According to an ML model of the study of a defect (r2SCAN, against HSE06's band edges), F at the Se position (F(Se)) in Cu2Al2Se3S (C2) (remark: further charges may be stable) has a defect formation energy (DFE) with E_F at the center of the band gap, under defect-favoring growth conditions of 2.19 eV.

According to an ML model of the study of a defect (r2SCAN, against HSE06's band edges), F at the O position (F(O)) in KYMo2O8 (C2/c) (remark: further charges may be stable) has a defect formation energy (DFE) with E_F at the center of the band gap, under defect-favoring growth conditions of -0.17 eV.

At the ML-r2SCAN with HSE06 band edges level, F at the O position (F(O)) in WMoO6 (Amm2) (in the growth that favours it most) (remark: further charges may be stable) shows a formation energy for E_F in the middle of the band gap of -1.01 eV.

According to ML-r2SCAN with HSE06 band edges, Si at the Al position (Si(Al)) in Ag2AlBSe4 (I-4) (in the growth that favours it most) (remark: further charges may be stable) has a formation energy for E_F in the middle of the band gap of 1.06 eV.

According to ML-r2SCAN+rVV10 with HSE06 band edges, Sr at the Na position (Sr(Na)) in Na2CdGe2Se6 (Cc) (in the growth that favours it most) (remark: further charges may be stable) has a formation energy for E_F in the middle of the band gap of 0.53 eV.

At the ML-r2SCAN with HSE06 band edges level, Li on Sr's site in SrTm4Ga2Te4S6 (Fddd) (in the growth that favours it most) (remark: further charges may be stable) shows a formation energy for E_F in the middle of the band gap of 0.64 eV.

At the ML-r2SCAN+rVV10 with HSE06 band edges level, Cr on Bi's site in BiPS4 (Ibca) (in the growth that favours it most) (remark: further charges may be stable) shows a formation energy for E_F in the middle of the band gap of 0.88 eV.

According to ML-r2SCAN+rVV10 with HSE06 band edges, Eu on Zn's site in ZnSnSb2 (I-42d) (in the growth that favours it most) (remark: further charges may be stable) has a formation energy for E_F in the middle of the band gap of 2.07 eV.